Machine-learning estimates, not calculations

| crystal | space group | system | functional | remark | result |
|---|---|---|---|---|---|
| silicon | - | iron-barium pair (Fe(i)–Ba(Si)) | surrogate HSE06 hybrid DFT | shallow levels aren't counted | (2+/+) level relative to the valence band maximum 0.12 eV |
| monoclinic hafnium oxide | P2_1/c | nickel-magnesium pair (Ni(i)–Mg(Hf)) | ML-estimated HSE06 hybrid DFT | shallow levels aren't counted | (-/2-) level relative to the valence band maximum 3.9 eV |